Surrogate-model predictions (not first-principles results):

| Compound | Symmetry | Method | Drude plasma frequency [eV] |
|---|---|---|---|
| NbVNiMg | Pmmm | ML-r²SCAN | 3.3 |